Machine-learning estimates, not calculations

## X1-La2SiO5(10-1) with a hexagonal Re(0001) overlayer
surrogate r2SCAN+rVV10 results
remark: this method failed a lab check: work of separation
work of separation W_sep: 1.32 J/m^2

## α-Ti2Se(100) with a TiSi2(010) (Cmcm) overlayer
surrogate r2SCAN+rVV10 results
work of separation W_sep: 3.73 J/m^2

## η′-Cu6Sn5(001) with a tetragonal ZrS(001) overlayer
surrogate r2SCAN+rVV10 results
work of separation W_sep: 0.81 J/m^2

## cubic Mg2Ge(110) with a cubic BaF2(110) overlayer
surrogate r2SCAN+rVV10 results
work of separation W_sep: 1.08 J/m^2

## C15 YPt2(111) with a hcp Os(10-11) overlayer
surrogate r2SCAN+rVV10 results
work of separation W_sep: 4.4 J/m^2

## hexagonal NiAs(10-11) with a fcc Pd(100) overlayer
surrogate r2SCAN+rVV10 results
work of separation W_sep: 3.25 J/m^2

## Au(001) on TiSi(001) (FeB structure)
surrogate r2SCAN+rVV10 results
remark: this method has passed no lab check, and failed one on pairs that react
work of separation W_sep: 2.73 J/m^2

## pyrite-type PdAs2(100) with a cubic LaSe(100) overlayer
surrogate r2SCAN+rVV10 results
work of separation W_sep: 2.14 J/m^2

## orthorhombic Pd3Te2(021) with a hcp Tl(10-10) overlayer
surrogate r2SCAN+rVV10 results
work of separation W_sep: 1.44 J/m^2

## rhombohedral B6As(10-11) with a CsCl-type NdCd(100) overlayer
surrogate r2SCAN+rVV10 results
remark: this method failed a lab check: work of separation
work of separation W_sep: 3.31 J/m^2

## I4/mcm Ba3TiS5(001) on Pca21 PtGeSe(100)
surrogate r2SCAN+rVV10 results
work of separation W_sep: 1.06 J/m^2

## rutile IrO2(100) with a fcc Au(111) overlayer
surrogate r2SCAN+rVV10 results
work of separation W_sep: 1.52 J/m^2

## cubic Li3Sb(111) with a trigonal SrMg2N2(0001) overlayer
surrogate r2SCAN+rVV10 results
work of separation W_sep: 0.79 J/m^2

## orthorhombic KAs(010) with a zircon-type HfSiO4(100) overlayer
surrogate r2SCAN+rVV10 results
work of separation W_sep: 0.55 J/m^2

## hexagonal BaAg5(10-10) with a hexagonal Ti3Se4(10-10) overlayer
surrogate r2SCAN+rVV10 results
work of separation W_sep: 1.15 J/m^2

## Tl(0001) coating on Hf-terminated SrHfO3(010)
surrogate r2SCAN+rVV10 results
remark: this method failed a lab check: a work of adhesion's change between two substrates
work of separation W_sep: 0.63 J/m^2